{"formula": "rhombohedral Mn8Po7Te", "sg": "R3m, #160", "xc": "ML-r²SCAN+rVV10", "estimated min. direct gap [eV]": 0.7}
{"formula": "orthorhombic Sr3PN", "sg": "Pmn21, #31", "xc": "ML-r2SCAN", "estimated min. direct gap [eV]": 1.3}
{"formula": "Al7CoPd2O14", "sg": "R3", "xc": "ML-r2SCAN", "estimated min. direct gap [eV]": 1.3}
{"formula": "triclinic BaMo6O13", "sg": "P-1, #2", "xc": "ML-r2SCAN", "estimated min. direct gap [eV]": 0.5}
{"formula": "H2BiAuCl6", "sg": "Fm-3m", "xc": "ML-HSEsol", "estimated min. direct gap [eV]": 2.9}
{"formula": "rhombohedral In4C4PH12ClF12", "sg": "R3m, #160", "xc": "ML-HSE06", "estimated min. direct gap [eV]": 3.4}
{"formula": "monoclinic lanthanum nickel manganite", "sg": "C2, #5", "xc": "ML-HSE06", "estimated min. direct gap [eV]": 3.1}
{"formula": "monoclinic RbNa2Ta2AgO8", "sg": "P21/m, #11", "xc": "ML-HSE06", "estimated min. direct gap [eV]": 1.9}
{"formula": "AgTl2LuBr6", "sg": "P21/c", "xc": "ML-r²SCAN+rVV10", "estimated min. direct gap [eV]": 3.5}
{"formula": "monoclinic AgZnInTe3", "sg": "Cm, #8", "xc": "ML-r²SCANh", "estimated min. direct gap [eV]": 1.1}
{"formula": "monoclinic silver hexafluorogermanate", "sg": "C2/m, #12", "xc": "ML-r²SCAN+U", "estimated min. direct gap [eV]": 2.7}
{"formula": "orthorhombic BaMgCdSe3", "sg": "Cmcm, #63", "xc": "ML-HSE06", "estimated min. direct gap [eV]": 2.6}
{"formula": "rhombohedral Gd2Ni2O5", "sg": "R32, #155", "xc": "ML-r²SCAN+U", "estimated min. direct gap [eV]": 2.8}
{"formula": "rhombohedral rhenium trichloride", "sg": "R-3m, #166", "xc": "ML-r²SCAN+rVV10", "estimated min. direct gap [eV]": 1.0}
{"formula": "monoclinic Ga2GeS4", "sg": "C2/m, #12", "xc": "ML-HSE06", "estimated min. direct gap [eV]": 1.8}
{"formula": "orthorhombic Cs4Os2OCl10", "sg": "Pbca, #61", "xc": "ML-HSE06", "estimated min. direct gap [eV]": 1.7}